{"formula": "InTa5S8", "sg": "C2/m", "xc": "ML-r²SCAN", "K0 [GPa]": 79}
{"formula": "La4Zn3", "sg": "P6/mmm", "xc": "ML-r²SCAN", "K0 [GPa]": 41.2}
{"formula": "Y3Zr6Sn2Te4Se", "sg": "Pmm2", "xc": "ML-r²SCAN+rVV10", "K0 [GPa]": 93}
{"formula": "ScSi2Ni16Sn4P6", "sg": "P3m1", "xc": "ML-r²SCAN", "K0 [GPa]": 156}
{"formula": "UBr4F", "sg": "I4/m", "xc": "ML-r²SCAN+rVV10", "K0 [GPa]": 15.0}
{"formula": "Zr5Co6Te10Pt4", "sg": "Pnma", "xc": "ML-r²SCAN+rVV10", "K0 [GPa]": 66}
{"formula": "MnGaAsPd8", "sg": "C2/m", "xc": "ML-r²SCAN", "K0 [GPa]": 163}
{"formula": "ErMn6Be6", "sg": "P6/mmm", "xc": "ML-r²SCAN", "K0 [GPa]": 92}